| Compound | Space group | Theory | Plasma frequency [eV] |
|---|---|---|---|
| Fe<sub>2</sub>Ni<sub>5</sub>Rh<sub>5</sub> | C2/m, monoclinic | ML-DFT-r2SCAN | 4.14 |
| PdPtZn<sub>2</sub> | P4/mmm, tetragonal | ML-DFT-r2SCAN | 6.74 |